Properties predicted by machine learning for known or invented materials

Within ML-r2SCAN+rVV10 shifted to the HSE06 gap, BiOF (space group P63mc) is found to have a direct absorption onset at α = 1 μm⁻¹ of 4.58 eV.
BaCaCBrN2Cl (space group P-1) was studied in ML-r2SCAN shifted to the HSE06 gap, where its direct absorption onset at α = 1 μm⁻¹ equals 5.78 eV.
Within ML-r2SCAN+rVV10 shifted to the HSE06 gap, ordered RhTeBr₀.₅Cl₀.₅ (space group Cm) is found to have a direct absorption onset at α = 1 μm⁻¹ of 1.71 eV.
Au3 F12 Lu1 (space group Pn-3) was studied in ML-r2SCAN shifted to the HSE06 gap, where its direct absorption onset at α = 1 μm⁻¹ equals 4.50 eV.
As1 Bi1 Ca3 (space group Pmmn) was studied in ML-r2SCAN shifted to the HSE06 gap + SOC, where its direct absorption onset at α = 1 μm⁻¹ equals 1.17 eV.
Cs2 O2 Ru1 Se4 (space group C2/m) was studied in ML-r2SCAN shifted to the HSE06 gap, where its direct absorption onset at α = 1 μm⁻¹ equals 1.81 eV.
In1 Li3 P2 (space group Ibam) was studied in ML-r2SCAN shifted to the HSE06 gap, where its direct absorption onset at α = 1 μm⁻¹ equals 2.27 eV.
Within ML-r2SCAN+rVV10 shifted to the HSE06 gap, C₇H₁₁CuI₂N₂ (space group C2/m) is found to have a direct absorption onset at α = 1 μm⁻¹ of 2.92 eV.
Mg2TeI2 (space group R-3m) was studied in ML-r2SCAN+rVV10 shifted to the HSE06 gap, where its direct absorption onset at α = 1 μm⁻¹ equals 3.56 eV.
Within ML-r2SCAN shifted to the HSE06 gap, Sr2ZrCeO6 (space group P21/c) is found to have a direct absorption onset at α = 1 μm⁻¹ of 4.54 eV.
Within ML-r2SCAN shifted to the HSE06 gap, N12 Pt1 Rb1 (space group P312) is found to have a direct absorption onset at α = 1 μm⁻¹ of 1.80 eV.
Ba1 F12 Pb2 Tc1 (space group P-1) was studied in ML-r2SCAN shifted to the HSE06 gap, where its direct absorption onset at α = 1 μm⁻¹ equals 4.24 eV.
Within ML-r2SCAN shifted to the HSE06 gap, Cs3 Ir1 O5 (space group Cmcm) is found to have a direct absorption onset at α = 1 μm⁻¹ of 2.15 eV.
bismuth chloride (BiCl₃) (space group P-42₁m) was studied in ML-r2SCAN shifted to the HSE06 gap, where its direct absorption onset at α = 1 μm⁻¹ equals 4.26 eV.
Within ML-r2SCAN+rVV10 shifted to the HSE06 gap, LaBi3S6 (space group P21/m) is found to have a direct absorption onset at α = 1 μm⁻¹ of 2.26 eV.
Within ML-r2SCAN shifted to the HSE06 gap, Ag1 P1 S3 (space group Pnma) is found to have a direct absorption onset at α = 1 μm⁻¹ of 2.90 eV.
Br2 I2 In2 Pb1 (space group C2/m) was studied in ML-r2SCAN+rVV10 shifted to the HSE06 gap, where its direct absorption onset at α = 1 μm⁻¹ equals 2.32 eV.
Within ML-r2SCAN+rVV10 shifted to the HSE06 gap, CsScTeSe (space group C2/c) is found to have a direct absorption onset at α = 1 μm⁻¹ of 2.57 eV.
Within ML-r2SCAN shifted to the HSE06 gap, Ac2 Ag1 Cs1 F8 (space group Pmmm) is found to have a direct absorption onset at α = 1 μm⁻¹ of 6.53 eV.
NiVO3F (space group P21/m) was studied in ML-r2SCAN shifted to the HSE06 gap, where its direct absorption onset at α = 1 μm⁻¹ equals 3.59 eV.
Within ML-r2SCAN+rVV10 shifted to the HSE06 gap, barium gallate (BaGa₂O₄) (space group Cccm) is found to have a direct absorption onset at α = 1 μm⁻¹ of 5.01 eV.
Cl6 K1 Li2 Sb1 (space group R-3) was studied in ML-r2SCAN+rVV10 shifted to the HSE06 gap, where its direct absorption onset at α = 1 μm⁻¹ equals 4.43 eV.
Within ML-r2SCAN+rVV10 shifted to the HSE06 gap, As1 Br2 Cl6 I3 (space group Pbcm) is found to have a direct absorption onset at α = 1 μm⁻¹ of 2.13 eV.
Within ML-r2SCAN+rVV10 shifted to the HSE06 gap, C15H17SrO (space group P21) is found to have a direct absorption onset at α = 1 μm⁻¹ of 3.97 eV.
monoclinic Gd₂MoO₆ was studied in ML-r2SCAN shifted to the HSE06 gap, where its direct absorption onset at α = 1 μm⁻¹ equals 3.72 eV.
Within ML-r2SCAN shifted to the HSE06 gap, CuIn2P3 (space group Cc) is found to have a direct absorption onset at α = 1 μm⁻¹ of 1.13 eV.
Within ML-r2SCAN+U shifted to the HSE06 gap, ordered Na₀.₂₅Li₀.₇₅GaSi₂O₆ (space group P2₁) is found to have a direct absorption onset at α = 1 μm⁻¹ of 6.91 eV.
double perovskite Sr₂InOsO₆ was studied in ML-r2SCAN+U shifted to the HSE06 gap, where its direct absorption onset at α = 1 μm⁻¹ equals 2.89 eV.
Within ML-r2SCAN shifted to the HSE06 gap, Sr3FeON2 (space group P4/mmm) is found to have a direct absorption onset at α = 1 μm⁻¹ of 2.20 eV.
ordered VIrGe₀.₅Si₀.₅ (space group Pm) was studied in ML-r2SCAN shifted to the HSE06 gap, where its direct absorption onset at α = 1 μm⁻¹ equals 1.71 eV.
Ca1 O6 Pr2 Sn1 (space group R3) was studied in ML-r2SCAN shifted to the HSE06 gap + SOC, where its direct absorption onset at α = 1 μm⁻¹ equals 5.52 eV.
Within ML-r2SCAN+U shifted to the HSE06 gap, Fe1 Lu1 O5 P1 (space group Pm) is found to have a direct absorption onset at α = 1 μm⁻¹ of 4.12 eV.